Within ML-r²SCAN shifted to the HSE06 gap + SOC, monoclinic AgBr6CdCl4K7 in P2/c is found to have an ideal solar conversion efficiency of a 0.5 micron thick PV cell without phonon-assisted absorption of 0.0 %. Within ML-r²SCAN shifted to the HSE06 gap, La2InRhO6 in P21/c is found to have an ideal solar conversion efficiency of a 0.5 micron thick PV cell without phonon-assisted absorption of 2.1 %. Within ML-r²SCAN+rVV10 shifted to the HSE06 gap, KGaTe2 in C2/c is found to have an ideal solar conversion efficiency of a 0.5 micron thick PV cell without phonon-assisted absorption of 12.0 %. tetragonal BaO5Sr2Ti in P4/ncc was studied in ML-r²SCAN shifted to the HSE06 gap, where its ideal solar conversion efficiency of a 0.5 micron thick PV cell without phonon-assisted absorption equals 0.0 %. Within ML-r²SCAN+rVV10 shifted to the HSE06 gap, hexagonal As4Ba3LaLiSr in P63mc is found to have an ideal solar conversion efficiency of a 0.5 micron thick PV cell without phonon-assisted absorption of 24.8 %. Within ML-r²SCAN shifted to the HSE06 gap + SOC, monoclinic GeH2I2 in C2/m is found to have an ideal solar conversion efficiency of a 0.5 micron thick PV cell without phonon-assisted absorption of 9.3 %. triclinic MoO19Si6Sn2 in P-1 was studied in ML-r²SCAN shifted to the HSE06 gap, where its ideal solar conversion efficiency of a 0.5 micron thick PV cell without phonon-assisted absorption equals 0.1 %. BaInAlF6 in P21 was studied in ML-r²SCAN shifted to the HSE06 gap + SOC, where its ideal solar conversion efficiency of a 0.5 micron thick PV cell without phonon-assisted absorption equals 0.1 %. orthorhombic N2RaSi in Cmce was studied in ML-r²SCAN shifted to the HSE06 gap, where its ideal solar conversion efficiency of a 0.5 micron thick PV cell without phonon-assisted absorption equals 0.0 %. Within ML-r²SCAN+U shifted to the HSE06 gap, orthorhombic F6Li3Mn in Cmc21 is found to have an ideal solar conversion efficiency of a 0.5 micron thick PV cell without phonon-assisted absorption of 0.3 %. Within ML-r²SCAN+rVV10 shifted to the HSE06 gap, triclinic C18H16Cl2N4O2S2 in P-1 is found to have an ideal solar conversion efficiency of a 0.5 micron thick PV cell without phonon-assisted absorption of 1.1 %. Within ML-r²SCAN+rVV10 shifted to the HSE06 gap, K2LiSb in P63/mmc is found to have an ideal solar conversion efficiency of a 0.5 micron thick PV cell without phonon-assisted absorption of 26.5 %. Within ML-r²SCAN+rVV10 shifted to the HSE06 gap, CsHgAuS2 in Pc is found to have an ideal solar conversion efficiency of a 0.5 micron thick PV cell without phonon-assisted absorption of 5.0 %. monoclinic Cs3Cu4P4Rb3Se2 in Pm was studied in ML-r²SCAN shifted to the HSE06 gap, where its ideal solar conversion efficiency of a 0.5 micron thick PV cell without phonon-assisted absorption equals 18.6 %. Within ML-r²SCAN+rVV10 shifted to the HSE06 gap, trigonal Br6PbRbSb in P-31c is found to have an ideal solar conversion efficiency of a 0.5 micron thick PV cell without phonon-assisted absorption of 0.7 %. tetragonal Ca4H6O in P42/nmc was studied in ML-r²SCAN shifted to the HSE06 gap, where its ideal solar conversion efficiency of a 0.5 micron thick PV cell without phonon-assisted absorption equals 0.1 %. Within ML-r²SCAN+rVV10 shifted to the HSE06 gap, rhombohedral lutetium chloride in R-3 is found to have an ideal solar conversion efficiency of a 0.5 micron thick PV cell without phonon-assisted absorption of 0.0 %. Within ML-r²SCAN+rVV10 shifted to the HSE06 gap, tetragonal Cr2MgTe4 in I-4 is found to have an ideal solar conversion efficiency of a 0.5 micron thick PV cell without phonon-assisted absorption of 16.7 %. LiTiCoSi in F-43m was studied in ML-r²SCAN shifted to the HSE06 gap, where its ideal solar conversion efficiency of a 0.5 micron thick PV cell without phonon-assisted absorption equals 10.4 %. Within ML-r²SCAN shifted to the HSE06 gap, Cu3Zn2O5 in Pmma is found to have an ideal solar conversion efficiency of a 0.5 micron thick PV cell without phonon-assisted absorption of 4.1 %. C21H14BrClP2 in P-1 was studied in ML-r²SCAN+rVV10 shifted to the HSE06 gap, where its ideal solar conversion efficiency of a 0.5 micron thick PV cell without phonon-assisted absorption equals 0.2 %. K5AgAs2 in R-3m was studied in ML-r²SCAN+rVV10 shifted to the HSE06 gap, where its ideal solar conversion efficiency of a 0.5 micron thick PV cell without phonon-assisted absorption equals 17.9 %. Within ML-r²SCAN shifted to the HSE06 gap + SOC, monoclinic K6O23U5V2 in P21/c is found to have an ideal solar conversion efficiency of a 0.5 micron thick PV cell without phonon-assisted absorption of 1.5 %. Within ML-r²SCAN shifted to the HSE06 gap, rhombohedral LiO6Sc2Ta in R3 is found to have an ideal solar conversion efficiency of a 0.5 micron thick PV cell without phonon-assisted absorption of 0.0 %. hexagonal Bi3CoGaS7 in P63 was studied in ML-r²SCAN shifted to the HSE06 gap, where its ideal solar conversion efficiency of a 0.5 micron thick PV cell without phonon-assisted absorption equals 15.1 %. Within ML-r²SCAN shifted to the HSE06 gap + SOC, LaAm(AsO4)2 in I-4m2 is found to have an ideal solar conversion efficiency of a 0.5 micron thick PV cell without phonon-assisted absorption of 1.5 %. orthorhombic Cs2OS2Zr in Cmcm was studied in ML-r²SCAN+rVV10 shifted to the HSE06 gap, where its ideal solar conversion efficiency of a 0.5 micron thick PV cell without phonon-assisted absorption equals 0.8 %. monoclinic Au10CuH12N2O8Se2 in P21/c was studied in ML-r²SCAN+rVV10 shifted to the HSE06 gap, where its ideal solar conversion efficiency of a 0.5 micron thick PV cell without phonon-assisted absorption equals 14.8 %. monoclinic Ba2Cr2CuF14Mg in C2/c was studied in ML-r²SCAN+U shifted to the HSE06 gap, where its ideal solar conversion efficiency of a 0.5 micron thick PV cell without phonon-assisted absorption equals 0.1 %. monoclinic F8Fr2Ni3 in P21/m was studied in ML-r²SCAN+U shifted to the HSE06 gap, where its ideal solar conversion efficiency of a 0.5 micron thick PV cell without phonon-assisted absorption equals 0.1 %. tetragonal Ca8S3Se2Te3 in P4bm was studied in ML-r²SCAN+rVV10 shifted to the HSE06 gap, where its ideal solar conversion efficiency of a 0.5 micron thick PV cell without phonon-assisted absorption equals 3.7 %. Within ML-r²SCAN+rVV10 shifted to the HSE06 gap, triclinic C17H12ClNO5 in P-1 is found to have an ideal solar conversion efficiency of a 0.5 micron thick PV cell without phonon-assisted absorption of 1.9 %.